Predictions of a model fitted to DFT (not simulated directly).

1. Si8As4P9Ir12S3 (Pmmn): ML-r2SCAN estimated band gap 0.00 eV
2. P-4m2 AlInP2(112) [zincblende (110)] on P4/mmm SrNb4O6(001): ML-r2SCAN+rVV10 (remark: this method failed a lab check) work of separation 0.88 J/m²
3. single-layer tungsten diselenide–amorphous Si0.6Be0.4O0.97N0.42 interface: ML-r2SCAN with hybrid band edges (remark: a learned potential made the glass; this method failed a lab check) electron barrier 2.08 eV
4. Cs2AlCoF7 (R-3m): ML-r2SCAN electron effective mass 44 electron masses
5. intermetallic Pa4TiCr (P6/mmm, No. 191): ML-PBEsol shear modulus 63 GPa
6. ordered Ba0.5Sr0.5BeO2(010) slab (Pca2_1, No. 29): ML-r2SCAN+rVV10 ionization energy 4.16 eV
7. GeK2OS2 (Cmc2_1, No. 36): ML-r2SCAN electronic permittivity 3.22
8. magnesium bisulfate (P3_1, No. 144): ML-r2SCAN shear modulus 23.9 GPa
9. β-(AlxGa1−x)2O3 (x = 0.375)/β-Al0.5In0.25Ga1.25O3 heterostructure (substrate: β-AlGaO3(001)): an ML model of a dielectric-dependent hybrid with spin–orbit coupling (remark: this method failed a lab check) electron barrier from the first layer into the second -0.55 eV
10. Ho2O7Si2 (C2/m, No. 12), interstitial oxygen: ML-r2SCAN with HSE06 band edges (remark: further charges may be stable; 4f levels left out) transition level above valence band (+1/0) 1.16 eV
11. amorphous aluminum tantalum oxynitride (Al0.76Ta0.24O0.416N0.883): ML-r2SCAN with HSE06's shift (remark: a learned potential made the glass; this method failed a lab check) estimated Tauc gap 3.54 eV
12. Ga2GeS (I-42d), at 300 K: ML-r2SCAN isotopically pure lattice thermal conductivity 10.2 W/(m K)
13. intermetallic YCr2Al20 (Fd-3m, No. 227), neutral vacant yttrium site, in the yttrium-rich limit: ML-r2SCAN formation energy 2.32 eV
14. CdBa3O4 (Pm-3n), at 300 K: ML-r2SCAN+U isotopically pure lattice thermal conductivity 2.66 W/(m K)
15. amorphous Zr0.73B0.17Al0.1: ML-r2SCAN (remark: a learned potential made the glass) formation energy -0.15 eV/atom
16. β-SV3, S/V site exchange, charge: 0: ML-r2SCAN energy to exchange two nearby atoms 3.25 eV
17. intermetallic IrAgPb2 (Fm-3m, No. 225): ML-r2SCAN plasma frequency 5.05 eV
18. magnesium vanadium nitride Mg3VN3 (Cmcm, No. 63), interstitial magnesium diffusion, ion charge: 3, path: the easiest: ML-HSE06 on a learned potential's paths migration barrier 0.45 eV
19. cesium lithium mercury arsenide CsLi3HgAs2 (P-1, No. 2): ML-r2SCAN electronic permittivity by r2SCAN 6.88
20. amorphous Te0.35Ge0.33Sb0.17Al0.15: ML-r2SCAN+rVV10 (remark: a learned potential made the glass) Young's modulus 38.8 GPa
21. cadmium gallium bismuth sulfide CdGa3Bi9S19 (P-1, No. 2), gallium antisite on the sulfur site: ML-HSE06 (remark: further charges may be stable) transition level above valence band (0/-1) 1.52 eV
22. ordered Mg0.75Hg0.25Se (P-43m, No. 215), Mg/Hg site exchange, charge: 0: ML-r2SCAN+rVV10 energy to exchange two nearby atoms -0.01 eV
23. ordered Na2Si0.5Ge0.5H6 (P-3m1, No. 164): ML-r2SCAN hole mass 1.25 m_e
24. AsMgSbSr2 (P-1, No. 2): ML-r2SCAN+rVV10 hole mass 0.74 m_e